| formula | symmetry | system | method | ionization energy [eV] |
|---|---|---|---|---|
| La₂ScTiS₆ | #14 | (010) facet, from the bulk band edges | ML-DFT (r2SCAN) | 4.7 |